Rough figures, taken from calculations and perturbed at random

| formula | space group | case | functional | binding energy (positive if they attract) (Si_Al(+1) + Zn_Al(0) → Si_Al–Zn_Al(+1)) [eV] |
|---|---|---|---|---|
| wurtzite AlN | P63mc | Si on Al's site next to Zn on Al's site | approximate HSE06 | 0 |